Rough figures, taken from calculations and perturbed at random.

We report the approximate HSE06 Eb (positive if bound) for Fermi level at the host's own trapped hole's level for Ge replacing Ga neighboring Sn replacing Ga in β-Ga2O3 (C2/m) as about 0.0 eV.
In approximate r2SCAN, the Eb (positive if bound) for (W_Hf–O_i)⁶⁻ formed from W_Hf⁴⁻ + O_i²⁻ associated with W on Hf's site next to interstitial O in HfZrO4 (Pc, an ordered alloy) (remark: W_Hf–O_i(-6) may not be converged; some electrons of W_Hf–O_i(-6) may be the host's own; some electrons of W_Hf(-4) may be the host's own) is 0.02 eV.
We report the approximate HSE06 Eb (positive if bound) for (Nb_Hf–Sc_Hf)²⁻ formed from Nb_Hf⁻ + Sc_Hf⁻ for Nb replacing Hf neighboring Sc replacing Hf in monoclinic HfO2 (P2_1/c) as about -0.57 eV.
Modelling Ti on Si's site next to interstitial N in 4H-SiC (P63mc) (remark: Ti_Si–N_i can rearrange into a lower defect; N_i can rearrange into a lower defect) with approximate HSE06, one finds that the Eb (positive if bound) for n-type limit, EF = Ec is 1.71 eV.
Checked the approximate PBE0 Eb (positive if bound) for (N_O–V_O)⁻ formed from N_O⁻ + V_O⁰ for N replacing O neighboring an O-site vacancy in theta-Al2O3 and got about 0.63 eV.
When the As–vacancy pair (E center) in Si-I (remark: the host may rearrange around v_Si(-2)) is treated with approximate r2SCAN, the Eb (positive if bound) for (As_Si–V_Si)⁻ formed from As_Si⁺ + V_Si²⁻ is about 1.39 eV.
This section concerns Al replacing Ga neighboring Ca replacing Ga in β-Ga2O3 (C2/m), whose Eb (positive if bound) for (Al_Ga–Ca_Ga)⁰ formed from Al_Ga⁰ + Ca_Ga⁰ in approximate HSE06 is about 0.08 eV.
The approximate HSE06 number for the Eb (positive if bound) for (O_As–O_As)²⁺ formed from O_As⁺ + O_As⁺ of O on As's site next to O on As's site in zinc-blende AlAs (F-43m) is about -0.4 eV.
Question: For C on Si's site next to interstitial Cu in α-quartz SiO2 (P3221) (remark: C_Si–Cu_i can rearrange into a lower defect), what is the Eb (positive if bound) for (C_Si–Cu_i)⁺ formed from C_Si⁰ + Cu_i⁺ in approximate r2SCAN? Answer: 0.5 eV.
The approximate r2SCAN result for the Eb (positive if bound) for (P_S–V_Mo)⁻ formed from P_S⁻ + V_Mo⁰ of P replacing S neighboring a Mo-site vacancy in molybdenite (MoS2) (P6_3/mmc) (remark: P_S–v_Mo(-1) can rearrange into a lower defect; P_S–v_Mo can rearrange into a lower defect) is about 1.25 eV.
Modelling Al replacing Ge neighboring N replacing O in rutile GeO2 (remark: Al_Ge–N_O(+3) has rearranged away from the named sites; the host may rearrange around N_O(+4)) with approximate HSE06, one finds that the Eb (positive if bound) for (Al_Ge–N_O)³⁺ formed from Al_Ge⁻ + N_O⁴⁺ is about 2.43 eV.
The approximate HSE06 number for the Eb (positive if bound) for EF = Ev + Eg/2 of C replacing B neighboring C replacing B in h-BN is -0.86 eV.
